Predictions of a model fitted to DFT for real and hypothetical materials (not first-principles results).

Nb₄Zn₃Mn [Pmm2, orthorhombic] / ML-DFT (r2SCAN) / density of states at the Fermi level: 0.58 per eV per atom
ScMn₂B₄Ir₆Rh₂ [Fm-3m, cubic] / ML-DFT (r2SCAN) / average sound velocity: 3.3 km s⁻¹
CuCo₂SiO₅ [C2, monoclinic] / ML-r2SCAN+U shifted to the HSE06 gap / refractive index extrapolated to infinite wavelength: 1.9
La₂AgScTe₅ [Cmc2₁, orthorhombic] / ML-r2SCAN+rVV10 / c-axis hole effective mass: 0.5 m_0